Surrogate-model predictions for possibly hypothetical materials (not first-principles results)

| Formula | Space group | System | Theory | Remark | Result |
|---|---|---|---|---|---|
| Ga2TeSe2 | I41md, tetragonal | neutral Se vacancy, selenium chemical potential at its upper limit | ML-r²SCAN+rVV10 | - | formation energy 2.5 eV |
| Ti2Cd2B3 | R-3m, rhombohedral | - | ML-r²SCAN+rVV10 | - | formation energy from the elements -0.7 eV/atom |
| alumina with a Hf3Fe overlayer | - | - | ML-DFT-r2SCAN | a learned potential made the glass | unrelaxed work of separation 3.6 J/m2 |
| HfC2N | Cmc21, orthorhombic | - | ML-PBEsol + SOC | - | room-temperature resistivity 27 uOhm cm |
| titanium disulfide (0001) covered by Pd2Ge(10-10) | - | - | ML-r²SCAN+rVV10 | this method failed a lab check | work of separation W_sep 1.1 J/m2 |
| WZn(001) slab | P4/nmm, tetragonal | - | ML-DFT-r2SCAN | - | ΔE_H2O* (r2SCAN) -0.4 eV |
| Sr3P4 | Fdd2 | Ge on P's site | ML-r²SCAN+rVV10 with HSE06 band edges | further charges may be stable | trap level Et − Ev (-1/0) 0.8 eV |
| amorphous Si83Ba17 oxynitride with 57% N | - | - | ML-DFT-r2SCAN | a learned potential made the glass | static dielectric constant 9 |
| Hf4Zr14ScCu2N | P4/mmm | - | ML-DFT-r2SCAN | - | plasma frequency 2.8 eV |
| La2V5Zn5Co2Pd5 | Pc, monoclinic | - | ML-DFT-r2SCAN | - | room-temperature resistivity 130 uOhm cm |
| HfMn8 | I4/mmm | - | ML-DFT-r2SCAN | - | modulus of rigidity (G) 54 GPa |
| Mo4MnSiB2 | I4/mcm | - | ML-DFT-r2SCAN | - | bulk modulus K 261 GPa |
| InVO4 | P2/c, monoclinic | Si substitutional on vanadium | ML-DFT-HSE06 | further charges may be stable | trap level Et − Ev (0/+1) 0.7 eV |
| indium phosphide (110) contacted by ScIr | - | - | ML-DFT-r2SCAN | - | interfacial energy per unit area (γ_int) 0.3 J/m2 |
| a-B2O3–Ga2O3–Al2O3 (41 mol% B2O3, 37 mol% Ga2O3, 22 mol% Al2O3) | - | - | ML-r²SCAN+rVV10 | a learned potential made the glass | formation energy -2.4 eV/atom |
| RbO(011) covered by zirconium nitride (100) | - | - | ML-r²SCAN+rVV10 | this method failed a lab check | work of separation W_sep 0.3 J/m2 |
| P63/mmc V2AlC(0001) on P2/c MgWO4(010) | - | - | ML-r²SCAN+rVV10 with HSE06 band edges | this method failed a lab check | n-SBH 0.4 eV |
| CeSb2 | Cmce, orthorhombic | - | ML-DFT-r2SCAN | - | plasma frequency 2.4 eV |
| K2NaCuF6 | Fm-3m | - | ML-r²SCAN and HSE06 | - | static k value 6.4 |
| Ca2PdIrO6 | C2/m, monoclinic | - | ML-DFT-r2SCAN | - | CBM effective mass 4 m₀ |
| Ta3Ir4Ga | P2/m, monoclinic | - | ML-DFT-r2SCAN | - | room-temperature resistivity 26 uOhm cm |
| TiAsO4 | Cm, monoclinic | - | ML-DFT-r2SCAN | - | modulus of rigidity (G) 47 GPa |
| LiLa2CuO2Se2 | P-4m2, tetragonal | native Se interstitial | ML-r²SCAN with HSE06 band edges | further charges may be stable | trap level Et − Ev (0/+1) 0.4 eV |
| Cs4AuIBr2 | P2/m, monoclinic | - | ML-r²SCAN+rVV10 | - | formation energy from the elements -1.5 eV/atom |